Machine-learning estimates, not calculations

* baddeleyite-type hafnia, P incorporated on the Hf sublattice complexed with Te incorporated on the O sublattice (PHf–TeO): estimated hybrid DFT (HSE06) binding energy of the complex for P_Hf^1+ + Te_O^2+ → (P_Hf–Te_O)^3+ (> 0 is attractive) 1.6 eV